README: all listed values are machine-learned estimates of what the stated method would give and should not be cited as calculations or measurements. Some random noise has been added.

Q: What is the surrogate HSE06 pairwise binding energy for substitutional F on the Ge site next to a single Co interstitial in SiGe (F-43m) (remark: all defects neutral)? A: 2.5 eV.
Surrogate HSE06 predicts the defect-defect binding energy for one Zn atom in an interstitial position directly beside an extra Nb atom between lattice sites in Si (Fd-3m) (remark: all defects neutral) to be 0.9 eV.
In the case of the 1NN complex of Al on a host lattice site with interstitial Pd in Si (Fd-3m), the neutral-state binding energy from surrogate HSE06 is 1.5 eV.
Our surrogate HSE06 estimate of the capture energy (drop in energy on adding one neutral interstitial to the neutral cluster) for the Pd_i defect added to a complex of one vacancy and two Se on adjoining lattice sites in germanium is 2.2 eV.
Going by surrogate HSE06, the defect-pair binding energy (all species neutral, positive for attraction) for the nearest-neighbour pair of N at a site normally held by Si and a single Bi atom replacing Si in SiGe should be 0.5 eV.
Within the surrogate HSE06 approximation, the attachment energy (one extra neutral interstitial joining a neutral cluster, positive if bound) for a vacancy whose nearest neighbours include two Mg in Si with an interstitial Ag atom attached takes the value about 3.11 eV.
Property: interstitial binding energy (relative to the existing neutral cluster and a distant neutral interstitial, positive if bound); system: an extra O atom between lattice sites held at a vacancy whose nearest neighbours include two C in germanium; surrogate HSE06 value: 2.2 eV.
The entry for a vacancy whose nearest neighbours include three As and one Mg in germanium records the surrogate HSE06 cluster binding energy (isolated neutral vacancy and dopants minus the neutral cluster) as 6.3 eV.
As for a defect pair in Si with an extra Cr atom between lattice sites next to F on the Si sublattice, the pair binding energy (energy of the isolated neutral defects minus that of the neutral pair) with surrogate HSE06 comes out at 2.4 eV.
Note on the vacancy-dopant cluster PGaV in silicon: total complex binding energy (summed formation energies of the neutral constituents minus that of the neutral cluster) with surrogate HSE06 is 2.9 eV.
Next is a single Sn4V defect in Si after capturing the Co_i defect (remark: all defects neutral), where surrogate HSE06 puts the binding energy of the added interstitial at 1.3 eV.
For a dopant-vacancy complex of composition Sn3TeV in Ge, the surrogate HSE06 total binding energy (energy released on assembling the neutral cluster from isolated neutral defects) is 4.23 eV.
In the case of Li at a site normally held by Ge adjacent to one Zr atom in place of a host Si atom in SiGe (F-43m), the neutral-pair binding energy (positive when the pair is more stable than its separate neutral parts) from surrogate HSE06 is 3.0 eV.
With surrogate HSE06, the incremental binding energy (separate cluster and interstitial minus the combined complex, all neutral) for one Al atom in an interstitial position added to a vacancy decorated with three Se on adjacent substitutional sites in silicon is about 2.21 eV.
Q: What is the surrogate HSE06 pairwise binding energy for Cu occupying one Si site in the first coordination shell of a single P atom replacing Si in SiGe, ordered as zinc blende (the real alloy is random) (remark: all defects neutral)? A: 1.2 eV.
Result for one La atom in place of a host Ge atom and Mg on a host lattice site side by side in Ge, surrogate HSE06 level, binding energy (neutral pair relative to its separate neutral parts, positive if bound): about 2.1 eV.
